Machine-learning estimates, not calculations

We ran estimated r2SCAN on manganese interstitial migration in SiC in P6₃mc (4H, doubly positive) and found that its migration barrier is 2.94 eV.

When the lithium–nitrogen complex (Liᵢ–Nᵢ) in monoclinic HfO₂ is calculated with ML-predicted HSE06, the binding energy (positive if they attract) (Fermi level at the conduction band's bottom) is 0.75 eV.